Estimated by a model fitted to DFT

4H-SiC (space group P63mc), B on Si's site next to N on Si's site by ML-predicted HSE06 => binding energy (positive if they attract) (B_Si(-1) + N_Si(+1) → B_Si–N_Si(0)) 0.72 eV
bixbyite indium(III) oxide (space group Ia-3), Mo_In–Mn_i by ML-predicted HSE06 (remark: shallow levels aren't counted) => transition level above valence band (+4/+3) 1.15 eV
monoclinic zirconium dioxide (space group P21/c), migration of the Co interstitial, monoclinic, 1+ charge state by surrogate r2SCAN => migration barrier 2.93 eV
alpha-aluminum oxide, Zn_Al–Mn_i by estimated HSE06 (remark: shallow levels aren't counted) => transition level above valence band (+1/0) 3.98 eV
monoclinic HfO2 (space group P21/c), Ni on Hf's site next to Y on Hf's site by ML-estimated HSE06 => binding energy (positive if they attract) (between neutral defects) 0.87 eV
alpha-quartz silicon dioxide (space group P3221), Li_i–Na_i by ML-HSE06 (remark: shallow levels aren't counted) => transition level above valence band (+2/0) 5.12 eV
monoclinic IGZO (space group P2/m), Ti_In–V_In, ordered alloy structure by estimated HSE06 => binding energy (positive if they attract) (Fermi level at the valence band's top) 0.45 eV
diamond-cubic Ge (space group Fd-3m), C on Ge's site next to Te on Ge's site by surrogate HSE06 (remark: shallow levels aren't counted) => transition level above valence band (+1/0) 0.5 eV
diamond cubic silicon (space group Fd-3m), Cu_i–Cu_i by ML-HSE06 (remark: shallow levels aren't counted) => transition level above valence band (+1/0) 0.67 eV
hexagonal gallium(III) nitride (space group P63mc), diffusion of the Cl_N-V_N complex, wurtzite, 3+ charge state by ML-HSE06 => migration barrier 4.13 eV
beta-gallium(III) oxide, Li_Ga–O_Ga by ML-predicted HSE06 (remark: shallow levels aren't counted) => transition level above valence band (0/-1) 1.83 eV
2H-molybdenum disulphide, Be_Mo–P_S by ML-estimated HSE06 (remark: shallow levels aren't counted) => transition level above valence band (+1/0) 0.02 eV
wurtzite aluminum nitride, I_N–Sn_Al by ML-HSE06 (remark: shallow levels aren't counted) => transition level above valence band (+1/0) 4.71 eV
zircon-type ZrSiO4, Fe_Si–N_O by ML-estimated HSE06 (remark: shallow levels aren't counted) => transition level above valence band (-2/-3) 5.58 eV
zinc blende indium(III) phosphide, Be_In–Ga_P by ML-HSE06 => binding energy (positive if they attract) (Be_In(-1) + Ga_P(0) → Be_In–Ga_P(-1)) 0.48 eV
A-lanthana, P_La–Si_La by ML-predicted HSE06 (remark: shallow levels aren't counted) => transition level above valence band (-3/-4) 5.04 eV